# A fitted model's guesses for materials that may not exist

formula & symmetry & system & theory & remark & result \\
\hline
Al2Ge4O11 & P-1 & interstitial O & ML-HSE & further charges may be stable & trap level Et − Ev (0/−1) 2.2 eV \\
Zn2MoO4(SO3) & P21 & - & ML-r²SCAN & - & mh* 7 m_e \\
orthorhombic CdSc2S4 & Imma & - & ML-HSE & - & G-modulus 30 GPa \\
amorphous Sc90Nb10 oxynitride with 54% N & - & - & ML-r²SCAN & a learned potential made the glass & static relative permittivity εr 25 \\
amorphous In41Ga33Zn26 oxide & - & - & ML-r2SCAN+rVV10 & a learned potential made the glass & energy of formation -1.8 eV atom⁻¹ \\
CuMgAsO4 & Cmcm & Mg on Cu's site & ML-r2SCAN with HSE06 band edges & further charges may be stable & trap level Et − Ev (+1/0) 2.1 eV \\
monoclinic YBAl2O6 & Pm & - & ML-r²SCAN & - & bulk modulus 206 GPa \\
BaMg2Bi2(0001) grown on Mg2GeO4(110) & - & - & ML-r2SCAN+rVV10 with HSE06 band edges & - & valence band offset ΔEv (positive if lower in Mg2GeO4) 4.1 eV \\
rhombohedral K3NaVBr6 & R-3c & - & ML-HSE & - & predicted bandgap 4.1 eV \\
cubic GeIn30BS32 & P-43m & - & ML-HSEsol & - & formation energy per atom -0.6 eV atom⁻¹ \\
ZnO(0001) with a WSi2 overlayer & - & - & ML-r2SCAN with HSE06 band edges & this method failed a lab check & n-type SBH -0.6 eV \\
bilayer Ta2CoSe6 & - & - & ML-r2SCAN+rVV10 & this method failed a lab check & work of separation 0.35 J/m^2 \\
monoclinic La4GdO7 & Cm & - & ML-r²SCAN & - & r2SCAN electronic dielectric constant 5.5 \\
Pd2CuZn8 & P-1 & (001) surface & ML-r²SCAN & - & vacuum work function 4.4 eV \\
LaGa2(10-12)/MgAl2O4(110) interface & - & - & ML-r2SCAN+rVV10 with HSE06 band edges & this method failed a lab check & n-type SBH 2.6 eV \\
tetragonal YPt2GeSi & P4/nmm & - & ML-r²SCAN & - & G-modulus 36 GPa \\
orthorhombic Zn2SnO4 & Cmmm & Li_{Zn} defect & ML-DD-RSH-CAM & further charges may be stable & trap level Et − Ev (0/−1) 2.0 eV \\
a-Co51Fe32Zr13La4 (at.%) & - & - & ML-r²SCAN & a learned potential made the glass & material density 7.9 g/cm³ \\
hexagonal MoPt2 & P63/mmc & - & ML-r²SCAN & - & predicted bandgap 0.0 eV \\
trigonal Ta4TeS7 & P3m1 & - & ML-r2SCAN+rVV10 & - & ħω_p 2.2 eV \\
monoclinic K3La2V3O12 & C2/c & - & ML-r2SCAN+U and HSE06 & - & static relative permittivity 11 \\
tetragonal Ca3Cu2SiAgAu2(201) slab & P4/mbm & - & ML-r2SCAN+rVV10 & - & vacuum work function 3.4 eV \\
AsNi4Be & R3m & - & ML-r²SCAN & - & bulk modulus 187 GPa \\
melt-quenched amorphous SiO2–La2O3–Al2O3–HfO2 (53.1 mol% SiO2, 21.8 mol% La2O3, 14.3 mol% Al2O3, 10.9 mol% HfO2) & - & - & ML-r2SCAN+rVV10 & a learned potential made the glass & material density 4.5 g/cm³ \\